These calculated values have been blurred a little, so none is exact.

This section concerns vacancy-assisted diffusion of substitutional tantalum on niobium sites in Nb, whose vacancy formation energy in approximate DFT-r2SCAN is about 3.1 eV.
Approximate DFT-HSE06 | the carbon-vacancy pair (C_N–V_N) in aluminum nitride AlN | transition level below conduction band (+2/+1) | about 4.3 eV
Approximate r2SCAN+rVV10 with HSE06 band edges hole barrier from the lower sheet into the upper for HfSe3 on In2Se3-oct (remark: unreliable, as it has next to no gap; this method failed a lab check: barrier for holes): about -1.20 eV.
Here the energy relative to the main interface site (in place of Si, in the first atomic layer of Si0.5Ge0.5) for B incorporated on Ge or Si sites at the boundary between the Si0.5Ge0.5 layer and the underlying Si(110) (1.19×10¹⁴ cm⁻²) (remark: the alloy is an ordered stand-in) is given by approximate DFT-r2SCAN as about 0.03 eV.
Checked the approximate r2SCAN+rVV10 unrelaxed work of separation for monolayer PtTe2 on Cr(100) (remark: the sheet didn't stay whole) and got 3.0 J/m².
For the niobium-zirconium pair (Nb_Hf–Zr_Hf) in monoclinic HfO2, the transition level above valence band (0/-1) expected from approximate DFT-r2SCAN is 3.49 eV.
For a system consisting of Ti2AlN on Ge(001) (remark: this method failed its lab check), the approximate r2SCAN with HSE06 band edges hole barrier is about 0.45 eV.
For the interface of Si on Si0.75Ge0.25(001) (remark: the alloy is an ordered stand-in), the conduction band offset (Si less Si0.75Ge0.25) expected from approximate DFT-r2SCAN is about -0.02 eV.
Modelling O_i at the Ge/Si(110) heterointerface (0.8×10¹⁴ cm⁻²) with approximate DFT-r2SCAN, one finds that the segregation energy (from the interior of Ge) is about -1.6 eV.
The approximate r2SCAN+rVV10 with HSE06 band edges number for the valence offset (film less substrate) of a La2Zr2O7(110) (Fd-3m)/ScAuSn(110) (F-43m) heterostructure is -3.9 eV.
Turning to Cr migration by the interstitial mechanism in BN (P63/mmc, hexagonal, charge 0) (remark: At the highest saddle the closed shell isn't the lowest electronic state; If the spin changes on the way, to 4 unpaired electrons, the barrier in r2SCAN could be as low as 0.35 eV; If the spin changes on the way, to 4 unpaired electrons, the barrier in HSE06 could be as low as 0.19 eV; If the spin changes on the way, to 2 unpaired electrons, the barrier in r2SCAN in the smaller cell could be as low as 1.31 eV), the approximate DFT-r2SCAN migration barrier (within the (0 0 1) plane) amounts to 2.30 eV.
With approximate DFT-r2SCAN, the metastable transition level above valence band (0/-1) for Si on Ga's site next to a vacancy of Zn in InGaZnO4 (P2/m, an ordered alloy) is 0.3 eV.
